Estimates, from a fitted model

# ML-estimated enthalpy of formation from the elements [eV/atom]; ML-estimated volume per atom [Å³]; ML-estimated Youngs modulus [GPa]
Lu2STe2: -1.73 28.9 68
O6TeZr2: -2.90 12.87 160
Bi2Se0.68Te2.32: -0.19 32.7 49
CoIr3: 0.01 13.49 440
Mg3AlRu2: -0.26 16.49 130
Be5Ru: -0.24 8.78 290
H4O6SeSr: -1.47 11.52 40
chromium diarsenide (CrAs2) [#12]: -0.22 16.00 200